Estimates from a network trained on simulations for possibly hypothetical materials (not simulated directly)

Q: What does ML-r2SCAN+rVV10 give for K2Se (Fm-3m, cubic) (for T = 300 K)?
A: The frequency at 90% cumulative lattice thermal conductivity is 96 cm⁻¹.

Task: estimate the ML-r2SCAN+U result for Pa3Tl3Si3W3O20 (C2/c, monoclinic) (for T = 300 K).
Answer: frequency at 90% cumulative lattice thermal conductivity 313 cm⁻¹

Task: estimate the ML-r2SCAN+U result for Cs2SrU2O7 (I4/mmm, tetragonal) (for T = 300 K).
Answer: frequency at 90% cumulative lattice thermal conductivity 320 cm⁻¹

Q: What does ML-r2SCAN give for Si2SnAs4 (P2, monoclinic) (for T = 300 K)?
A: The frequency at 90% cumulative lattice thermal conductivity is 98 cm⁻¹.

Task: estimate the ML-r2SCAN+rVV10 result for Ba8SiAs4Se5S11 (P42/mbc, tetragonal) (for T = 300 K).
Answer: frequency at 90% cumulative lattice thermal conductivity 76 cm⁻¹

Q: What does ML-r2SCAN+rVV10 give for Rb2KCrBr6 (P21/c, monoclinic) (for T = 300 K)?
A: The frequency at 90% cumulative lattice thermal conductivity is 73.3 cm⁻¹.

Q: What does ML-r2SCAN+rVV10 give for BaCa3H2O2F2 (C2, monoclinic) (for T = 300 K)?
A: The frequency at 90% cumulative lattice thermal conductivity is 172 cm⁻¹.

Q: What does ML-r2SCAN give for Ba2SiB2Se7 (P-421m, tetragonal) (for T = 300 K)?
A: The frequency at 90% cumulative lattice thermal conductivity is 77 cm⁻¹.